| Compound | Functional | Valence-band edge of SiO<sub>2</sub> above that of FeP<sub>2</sub> [eV] |
|---|---|---|
| P4<sub>1</sub>2<sub>1</sub>2 SiO<sub>2</sub>(101) grown on Pnnm FeP<sub>2</sub>(010) | ML-r2SCAN+rVV10 with HSE06 band edges | -3.05 |